(10-14)-oriented rhombohedral ScTl3K4O8 surface (space group R-3m)
functional: an ML model of the study of adsorption in HSE06 (starting from r²SCAN's structures)
E_ads of OH (HSE06): 1.48 eV

TiAl(101) on top of LaOBr(001) (matlockite type)
functional: ML-r²SCAN+rVV10 with HSE06 band edges
electron barrier height: 1.19 eV